Q: What does ML-r²SCAN give for LaInGa (space group Pnma, #62)?
A: The elastic constant (C44) is 48 GPa.

Task: estimate the ML-r²SCAN result for Zr2RuC2 (space group I4/mmm, #139).
Answer: largest spin moment within a sphere 0.5 μB

Q: What does ML-r²SCAN give for Y8Zn2In (space group C2/m) (remark: probably metallic, and in good metals electrons carry most of the heat)?
A: The minimum lattice thermal conductivity is 0.49 W/(m K).

Q: What does ML-r²SCAN give for Li3Rh2B (space group P-3m1, #164)?
A: The density is 5.4 g/cm³.

Q: What does ML-r²SCAN+rVV10 give for K2SrThS4 (space group P2/m, #10) (at 300 kelvin)?
A: The heat capacity weighted anharmonic linewidth percent of frequency is 1.7.

Q: What does ML-r²SCAN give for Rh2VAu2 (space group I4/mmm, #139)?
A: The elastic constant (C66) is 48 GPa.

Q: What does ML-r²SCAN+rVV10 give for Sb6H8CuIN2 (space group P21/c)?
A: The hydrostatic bulk modulus is 20 GPa.

Q: What does ML-r²SCAN give for MnNiP6 (space group C2/m, #12)?
A: The spin polarisation at Fermi level is -88 %.